entry: Fe0.96Hg0.04 | ML-estimated elastic stiffness constant C12 | 124 GPa